formula	space group	functional	estimated band gap Eg [eV]
GdIrCl3F3	P1	ML-HSE06 hybrid DFT	3.62
Li7Mg14TiAl7S30	Pmn2_1	ML-HSE06 hybrid DFT	2.41
Cd4As2Se	P6_3/mmc	ML-HSE06+D3	0.26
NaSrBr3	R-3	ML-HSE06 hybrid DFT	5.74
CaCdF4	P-3	ML-HSE06 hybrid DFT	6.64
SnV16Ti7O56	R-3	ML-HSE06 hybrid DFT	3.53
MgAl3Sb3Se	Pmc2_1	ML-HSE06 hybrid DFT	1.90
Bi2BeTaVO9	P-1	ML-HSE06 hybrid DFT	3.57
Mg24Zn7NiTe32	R3m	ML-HSE06 hybrid DFT	1.85
NiNb2O6	C2/m	ML-HSE06 hybrid DFT	4.01
FeSbSe4	Cmm2	ML-HSE06 hybrid DFT	0.00
PbS2	I4/mcm	ML-HSE06 with spin-orbit coupling	0.30
C12H15NOS	P-1	ML-HSE06 hybrid DFT	4.06
CoH13C16N9O6	C2	ML-HSE06 hybrid DFT	3.40
Cs2Zr2O5	C2/m	ML-HSE06 hybrid DFT	5.40
KNaMgSnSe4	Pm-3m	ML-HSE06 hybrid DFT	1.30
NiTe12Pd10Pt2	Cm	ML-HSE06 hybrid DFT	0.00
Cs2TlCl5	C2/m	ML-HSE06 hybrid DFT	3.31
Ba2Hf3O8	C2/m	ML-HSE06 hybrid DFT	5.70
Ba3Sn6MoW2S18	Cm	ML-HSE06 hybrid DFT	1.26
ThH2Te	Pmmn	ML-HSE06 hybrid DFT	1.63
Na2ScInO4	P2/m	ML-HSE06 hybrid DFT	4.55
ZnSnS	C2/m	ML-HSE06 hybrid DFT	0.00
AsMg3Ga5Te9	Pm	ML-HSE06 hybrid DFT	1.20
ScGeO2(BO3)	P-1	ML-HSE06 hybrid DFT	5.97
SrSiSnS2O2	P2_1/m	ML-GW (G0W0 from r²SCAN)	4.14
Be7S22	P1	ML-HSE06 hybrid DFT	2.65
FeCrP4O12	P1	ML-HSE06 hybrid DFT	3.33
TlInCl3	Fm-3m	ML-HSEsol	2.56
Th2GeNi4Sb4	Pm	ML-HSE06 hybrid DFT	0.00
Zn3GeCl2	Immm	ML-HSE06 hybrid DFT	1.07
In3Ir5Se12	Imma	ML-HSE06 hybrid DFT	0.97